Machine-learning estimates, not calculations

ML-r2SCAN+rVV10 run on film of Sc(0001) on Hf-ended aluminium diboride-type HfB2(0001) (remark: this method has passed no lab check, and failed one on pairs that react) finished: work of separation = 3.7 J/m2
ML-r2SCAN+rVV10 run on rhombohedral ScBO3(10-14) with an orthorhombic TiSi(110) overlayer (remark: this method failed a lab check: work of separation) finished: work of separation = 1.3 J/m2
ML-r2SCAN+rVV10 run on film of Cu(001) on M′-fergusonite-type YTaO4(−111) (remark: this method failed a lab check: a work of adhesion's change between two substrates) finished: work of separation = 0.9 J/m2
ML-r2SCAN+rVV10 run on half-Heusler TmNiSb(110) with a cubic MgSe2(110) overlayer finished: work of separation = 1.9 J/m2
ML-r2SCAN+rVV10 run on tetragonal NiF2(101) with a hexagonal MoS2(0001) overlayer finished: work of separation = 0.3 J/m2
ML-r2SCAN+rVV10 run on film of Rh(111) on C40-type TaSi2(0001) (remark: this method has passed no lab check, and failed one on pairs that react) finished: work of separation = 5.2 J/m2
ML-r2SCAN+rVV10 run on perovskite NdRhO3(011) with a WC-type MoP(0001) overlayer (remark: this method failed a lab check: work of separation) finished: work of separation = 3.6 J/m2
ML-r2SCAN+rVV10 run on Fm-3m ZrN(100) on Fm-3m Li3Sb(100) (remark: this method failed a lab check: work of separation) finished: work of separation = 1.4 J/m2
ML-r2SCAN+rVV10 run on P42/mnm RuO2(110) on P4/nmm NdSF(001) (remark: this method failed a lab check: work of separation) finished: work of separation = 1.2 J/m2
ML-r2SCAN+rVV10 run on Pm-3n Nb3Te(110) on Pnnm PtGe2(110) finished: work of separation = 4.2 J/m2
ML-r2SCAN+rVV10 run on tetragonal BaHfN2(001) with a rhombohedral KErS2(10-14) overlayer finished: work of separation = 1 J/m2
ML-r2SCAN+rVV10 run on cubic PrB6(111) with a C15 NdMg2(111) overlayer finished: work of separation = 2.4 J/m2
ML-r2SCAN+rVV10 run on layered LiNbO2(0001) with a hexagonal Co(10-11) overlayer (remark: this method failed a lab check: work of separation) finished: work of separation = 1 J/m2
ML-r2SCAN+rVV10 run on cubic Co2MnSi(110) with an AlB2-type YbSi2(10-11) overlayer finished: work of separation = 3.1 J/m2
ML-r2SCAN+rVV10 run on rhombohedral B6P(01-12) with an orthorhombic Pd7Se4(110) overlayer (remark: this method failed a lab check: work of separation) finished: work of separation = 3.2 J/m2
ML-r2SCAN+rVV10 run on Pnnm CuSe2(010) on Fm-3m TiN(100) finished: work of separation = 1 J/m2
ML-r2SCAN+rVV10 run on film of Ni(111) on BN(110) (zinc blende type) (remark: this method failed its lab check) finished: work of separation = 2.1 J/m2
ML-r2SCAN+rVV10 run on orthorhombic YGe(001) with a hexagonal Co(10-10) overlayer finished: work of separation = 2.9 J/m2
ML-r2SCAN+rVV10 run on monoclinic NdS2(100) with a hcp Lu(10-10) overlayer (remark: this method failed a lab check: work of separation) finished: work of separation = 2.1 J/m2
ML-r2SCAN+rVV10 run on bcc Na(100) with an α2-Ti3Al(0001) overlayer finished: work of separation = 1.2 J/m2
ML-r2SCAN+rVV10 run on tetragonal ThOTe(001) with a monoclinic Pt3Si(11-1) overlayer (remark: this method failed a lab check: work of separation) finished: work of separation = 1.2 J/m2
ML-r2SCAN+rVV10 run on orthorhombic MgB4(001) with an orthorhombic BaI2(001) overlayer finished: work of separation = 0.5 J/m2
ML-r2SCAN+rVV10 run on Pnma Cr3C2(001) on P4/nmm BiOBr(001) (remark: this method failed a lab check: work of separation) finished: work of separation = 0.8 J/m2
ML-r2SCAN+rVV10 run on orthorhombic perovskite SrRuO3(100) with an orthorhombic CaAg(001) overlayer finished: work of separation = 2.9 J/m2
ML-r2SCAN+rVV10 run on cubic HoTl(111) with a hexagonal Nb2GaC(0001) overlayer finished: work of separation = 3.2 J/m2
ML-r2SCAN+rVV10 run on trigonal HfS2(0001) with a tetragonal CuAl2(101) overlayer (remark: this method failed a lab check: work of separation) finished: work of separation = 0.5 J/m2
ML-r2SCAN+rVV10 run on trigonal La2O2S(0001) with a hexagonal HfB2(0001) overlayer (remark: this method failed a lab check: work of separation) finished: work of separation = 2 J/m2
ML-r2SCAN+rVV10 run on P-62m TaN(10-11) on Im-3m Li(110) finished: work of separation = 2.2 J/m2
ML-r2SCAN+rVV10 run on L12 NbRh3(111) with a L12 VIr3(111) overlayer finished: work of separation = 6.1 J/m2
ML-r2SCAN+rVV10 run on I-42m Zr3GeO8(103) on C2/c LiTa3O8(010) finished: work of separation = 1.6 J/m2
ML-r2SCAN+rVV10 run on P63/mmc Mg(10-11) on P63/mmc Ti3SiC2(10-12) finished: work of separation = 2.3 J/m2
ML-r2SCAN+rVV10 run on fcc Cu(111) with a bcc Na(100) overlayer finished: work of separation = 1.2 J/m2